Neural-network predictions for materials that may not exist (not calculations)

compound  space group  system  theory  remark  result
CdGaAlSe4  I-4, #82  substitutional B impurity at the Al site  an ML model of the study of a defect (r²SCAN+rVV10, against HSE06's band edges, with one trapped carrier's self-interaction removed)  further charges may be stable  mid-gap defect formation energy in the most favourable chemical-potential limit 0.62 eV
Ti3OW  R3c, #161  neutral W monovacancy, W-rich chemical potentials  ML-r2SCAN  -  E_form 2.03 eV
NaGeS2  P-1  S on Na's site  ML-r²SCAN with HSE06 band edges  further charges may be stable  (0/1−) thermodynamic transition level above the valence band edge 1.26 eV
Ba2Zn3Sn2Ge2O11  P21, #4  -  ML-r2SCAN  -  elastic shear modulus 27.6 GPa
a-Nb–Ge–O (24.3 at.% Nb, 5 at.% Ge and 70.7 at.% O)  -  -  ML-r2SCAN  a learned potential made the glass  εs 19.2
In0.75Ga0.25As0.5625Sb0.4375/AlSb on GaSb(001)  -  -  ML-HSE06+SOC  this method failed a lab check  barrier height for holes going from the first layer to the second layer 0.19 eV
a-Nb–Y–Ti–Al–O (17.7 at.% Nb, 6.1 at.% Y, 4.2 at.% Ti, 4.2 at.% Al and 67.9 at.% O)  -  -  ML-r²SCAN+rVV10  a learned potential made the glass  formation energy -3.15 eV atom⁻¹
RaAg2GeSe4 (101)  I-42m, #121  -  ML-r2SCAN  -  surface energy σ 0.39 J/m²
LiTiO2  C2/m  -  ML-PBEsol+SOC  -  electron-phonon resistivity at 300 K 45.7 μΩ-cm
MgCaSe2  Pmn21  Ca on Se's site  ML-DD-RSH-CAM  further charges may be stable  (0/1−) thermodynamic transition level above the valence band edge 3.65 eV
K2MgGeO4  Pca21, #29  -  ML-r²SCAN+rVV10  -  estimated bandgap 4.38 eV
stack of two Ti2AsTe2 monolayers  -  -  ML-r²SCAN+rVV10  this method failed a lab check  interfacial work of separation 0.371 J/m²